compound, symmetry, functional, remark, result
C₈H₁₅N₅O₈, P1̄, ML-r2SCAN with spin–orbit coupling, -, SOC-corrected r2SCAN band gap 3.21 eV
Zr(0001) coating on RuO₂(100) (rutile structure), -, ML-r2SCAN+rVV10, this method failed a lab check, contact angle θ 2 degrees